| Crystal | Method | Remark | Effective workfunction Φ_eff [eV] |
|---|---|---|---|
| Pt₃Ca/a-HfO₂ | ML-DFT-r2SCAN | a learned potential made the glass; this method failed a lab check | 4.04 |